* CdZnS2 (P-4m2, tetragonal), lithium-on-cadmium substitution: an ML model of the study of a defect (r²SCAN, against HSE06's band edges, with one trapped carrier's self-interaction removed) (remark: further charges may be stable) formation energy of the defect with the Fermi level at mid-gap, under growth conditions that favour it 0.1 eV
* Sr11Ga14O32 (C2, monoclinic), gallium monovacancy, at the allowed chemical potentials that minimize its formation energy: ML-r²SCAN with HSE06 band edges (remark: further charges may be stable) formation energy with the Fermi level at midgap 4.6 eV
* La3Sc2Pa3Tl6O18 (P3121, trigonal), antisite lanthanum on the oxygen sublattice, at the allowed chemical potentials that minimize its formation energy: ML-r²SCAN with HSE06 band edges (remark: further charges may be stable) formation energy with the Fermi level at midgap 4.6 eV
* scandium(III) selenide (Fddd, orthorhombic), zirconium-on-scandium substitution: an ML model of the study of a defect (r²SCAN, against HSE06's band edges) (remark: further charges may be stable) formation energy of the defect with the Fermi level at mid-gap, under growth conditions that favour it -0.5 eV
* potassium orthostannate (P-1, triclinic), bromine-on-oxygen substitution, at the allowed chemical potentials that minimize its formation energy: ML-r²SCAN with HSE06 band edges (remark: further charges may be stable) formation energy with the Fermi level at midgap 1.3 eV
* yttrium gallium garnet (Ia-3d, cubic), ruthenium interstitial defect: an ML model of the study of a defect (r²SCAN, against HSE06's band edges) (remark: further charges may be stable) formation energy of the defect with the Fermi level at mid-gap, under growth conditions that favour it 4.8 eV
* Ga4SnSe7 (Pmn21, orthorhombic), selenium monovacancy, at the allowed chemical potentials that minimize its formation energy: ML-r²SCAN+rVV10 with HSE06 band edges (remark: further charges may be stable) formation energy with the Fermi level at midgap 1.3 eV
* BaSr2GaO4F (I4/mcm), Sb on O's site, in the growth that favours it most: ML-r²SCAN with HSE06 band edges (remark: further charges may be stable) formation energy with the Fermi level at midgap 4.3 eV
* Zn2TeS (P41212, tetragonal), zinc monovacancy, at the allowed chemical potentials that minimize its formation energy: ML-r²SCAN+rVV10 with HSE06 band edges (remark: further charges may be stable) formation energy with the Fermi level at midgap 0.7 eV
* BaMgO2 (Cmcm, orthorhombic), copper-on-magnesium substitution, at the allowed chemical potentials that minimize its formation energy: ML-r²SCAN with HSE06 band edges (remark: further charges may be stable) formation energy with the Fermi level at midgap 0.3 eV
* PrBi2O4Cl (P4/mmm, tetragonal), tin-on-bismuth substitution: an ML model of the study of a defect (r²SCAN, against HSE06's band edges, with one trapped carrier's self-interaction removed) (remark: further charges may be stable) formation energy of the defect with the Fermi level at mid-gap, under growth conditions that favour it 1.0 eV
* GaAl2As3 (Cc, monoclinic), sulfur-on-arsenic substitution, at the allowed chemical potentials that minimize its formation energy: ML-r²SCAN with HSE06 band edges (remark: further charges may be stable) formation energy with the Fermi level at midgap 0.7 eV
* sinnerite (Cu6As4S9), erbium-on-copper substitution, at the allowed chemical potentials that minimize its formation energy: ML-r²SCAN with HSE06 band edges (remark: further charges may be stable) formation energy with the Fermi level at midgap 2.5 eV
* KNa3Pt4As4S8 (P1, triclinic), potassium monovacancy, at the allowed chemical potentials that minimize its formation energy: ML-r²SCAN with HSE06 band edges (remark: further charges may be stable) formation energy with the Fermi level at midgap 0.4 eV
* CdGa3SnP5 (P21), Cd vacancy: an ML model of the study of a defect (r²SCAN, against HSE06's band edges, with one trapped carrier's self-interaction removed) (remark: further charges may be stable) formation energy of the defect with the Fermi level at mid-gap, under growth conditions that favour it 1.6 eV
* BaNdGaO4 (P212121, orthorhombic), fluorine-on-oxygen substitution, at the allowed chemical potentials that minimize its formation energy: ML-r²SCAN with HSE06 band edges (remark: further charges may be stable) formation energy with the Fermi level at midgap 0.3 eV
* PZT 75/25 (P1, triclinic), lithium-on-lead substitution, at the allowed chemical potentials that minimize its formation energy: ML-r²SCAN with HSE06 band edges (remark: further charges may be stable) formation energy with the Fermi level at midgap 0.2 eV
* Ba4Ac8ZnCd3O20 (I4/mcm, tetragonal), antisite actinium on the zinc sublattice, at the allowed chemical potentials that minimize its formation energy: ML-r²SCAN with HSE06 band edges (remark: further charges may be stable) formation energy with the Fermi level at midgap 1.5 eV
* HgCdTeSe (R3m), Eu on Hg's site, in the growth that favours it most: ML-r²SCAN+rVV10 with HSE06 band edges (remark: further charges may be stable) formation energy with the Fermi level at midgap 1.3 eV
* Cd2Ge2As3P (C2), Li on Cd's site, in the growth that favours it most: ML-r²SCAN with HSE06 band edges (remark: further charges may be stable) formation energy with the Fermi level at midgap 0.5 eV
* Cs2GeTe2S (C2/m), N on S's site, in the growth that favours it most: ML-r²SCAN with HSE06 band edges (remark: further charges may be stable) formation energy with the Fermi level at midgap 2.8 eV
* Sb2AsS2 (C2/m, monoclinic), hydrogen interstitial defect: an ML model of the study of a defect (r²SCAN+rVV10, against HSE06's band edges) (remark: further charges may be stable) formation energy of the defect with the Fermi level at mid-gap, under growth conditions that favour it 1.3 eV
* Li3PoF (Pm-3m), interstitial H: an ML model of the study of a defect (r²SCAN+rVV10, against HSE06's band edges) (remark: further charges may be stable) formation energy of the defect with the Fermi level at mid-gap, under growth conditions that favour it 1.9 eV
* zinc oxide (Fm-3m, cubic), hydrogen interstitial defect: an ML model of the study of a defect (r²SCAN, against HSE06's band edges) (remark: further charges may be stable) formation energy of the defect with the Fermi level at mid-gap, under growth conditions that favour it 0.8 eV